Output of a DFT surrogate for real and hypothetical materials (not simulated directly)

compound; space group; case; functional; result
LiMgTi6Pt8; P4332; -; ML-r2SCAN; bulk resistivity at room temperature 69 μΩ·cm
LiAl6O12; P2/m; (131) surface; ML-r2SCAN; IP 6.64 eV
TiSe2 contact to 1L-GeSe; -; -; ML-r²SCAN+rVV10; unrelaxed interfacial cleavage energy 0.34 J m⁻²
CdGeKSi2(101) slab; I-4, No. 82; from the bulk band edges; ML-r²SCAN+rVV10; IP 3.18 eV